{"formula": "half-Heusler ZrCoAs", "xc": "ML-r²SCAN", "remark": "without LO-TO splitting", "highest-frequency Γ mode without LO–TO splitting [cm^-1]": 252}
{"formula": "Ba9HfO14", "sg": "Cmmm", "xc": "ML-r2SCANh", "remark": "without LO-TO splitting", "highest-frequency Γ mode without LO–TO splitting [cm^-1]": 860}
{"formula": "Y₂TaCdGaO₈", "sg": "P1̄", "xc": "ML-HSE06", "remark": "without LO-TO splitting", "highest-frequency Γ mode without LO–TO splitting [cm^-1]": 802}
{"formula": "HgBeSe2", "sg": "Pna21", "xc": "ML-r2SCAN+rVV10", "remark": "without LO-TO splitting", "highest-frequency Γ mode without LO–TO splitting [cm^-1]": 507}
{"formula": "CaAgF₆", "sg": "P1̄", "xc": "ML-r²SCAN", "remark": "without LO-TO splitting", "highest-frequency Γ mode without LO–TO splitting [cm^-1]": 582}
{"formula": "ScSbSe₃", "sg": "Pnma", "xc": "ML-r2SCAN+rVV10", "remark": "without LO-TO splitting", "highest-frequency Γ mode without LO–TO splitting [cm^-1]": 277}
{"formula": "Li₂Ti₆S₁₃", "sg": "C2/m", "xc": "ML-r2SCANh", "remark": "without LO-TO splitting", "highest-frequency Γ mode without LO–TO splitting [cm^-1]": 413}
{"formula": "Th₂Te₃O₁₁", "sg": "P2₁/c", "xc": "ML-HSE06", "remark": "without LO-TO splitting", "highest-frequency Γ mode without LO–TO splitting [cm^-1]": 836}
{"formula": "Ba₆S₅Se", "sg": "C2/m", "xc": "ML-r2SCAN+rVV10", "remark": "without LO-TO splitting", "highest-frequency Γ mode without LO–TO splitting [cm^-1]": 213}
{"formula": "NiSnZr", "sg": "P2₁3", "xc": "ML-r²SCAN", "remark": "without LO-TO splitting", "highest-frequency Γ mode without LO–TO splitting [cm^-1]": 229}
{"formula": "Sr₉Nb₂V₄S₂₄", "sg": "R3̄m", "xc": "ML-r2SCANh", "remark": "without LO-TO splitting", "highest-frequency Γ mode without LO–TO splitting [cm^-1]": 524}
{"formula": "Sr₄As₂O", "sg": "I4mm", "xc": "ML-r2SCAN+rVV10", "remark": "without LO-TO splitting", "highest-frequency Γ mode without LO–TO splitting [cm^-1]": 355}
{"formula": "PtGeTe", "sg": "Pbca", "xc": "ML-r²SCAN", "remark": "without LO-TO splitting", "highest-frequency Γ mode without LO–TO splitting [cm^-1]": 239}
{"formula": "Sr23Si8TeO40", "sg": "P1", "xc": "ML-r²SCAN", "remark": "without LO-TO splitting", "highest-frequency Γ mode without LO–TO splitting [cm^-1]": 972}
{"formula": "RbSn", "sg": "P4̄3n", "xc": "ML-r²SCAN", "remark": "without LO-TO splitting", "highest-frequency Γ mode without LO–TO splitting [cm^-1]": 169}
{"formula": "CdMoTeO₆", "sg": "R3", "xc": "ML-r2SCAN+U", "remark": "without LO-TO splitting", "highest-frequency Γ mode without LO–TO splitting [cm^-1]": 900}